A fitted model's guesses for real and hypothetical materials:

The (21-30) surface of In3MgY5 [P6_3/mcm] was studied in ML-r2SCAN, where its work function Φ equals 3.6 eV.